ML-r2SCAN+rVV10 shifted to the HSE06 gap gives hexagonal Ca4OCl6 [P63mc] a predicted offset of the absorption onset above the band gap of 0.094 eV.
ML-r2SCAN+rVV10 shifted to the HSE06 gap gives triclinic CsTlLa2S4 [P1] a maximum theoretical PV efficiency for a 0.5-micrometer-thick absorber (direct absorption only) of 2.6 %.
ML-DFT-r2SCAN predicts that monoclinic GaBiTe3RuAu [C2] has a bulk modulus B of 55 GPa.
ML-DFT-r2SCAN predicts that monoclinic In4CoSn4 [P2/m] has a volume-normalised absorption cross-section of a small spherical particle in water over 700–1350 nm of 2.35 μm²/μm³.